These calculated values have been blurred a little, so none is exact

approximate r2SCAN predicts that the +2 state of substitutional S on the O sublattice diffusing with a O vacancy in rock-salt MgO has a migration barrier (in all three dimensions) of 2.54 eV.
approximate HSE06 gives F migration by the interstitial mechanism in ZnSe (F-43m) (zinc-blende, charge -1) a hopping barrier for long-range diffusion (in all three dimensions) of 0.93 eV.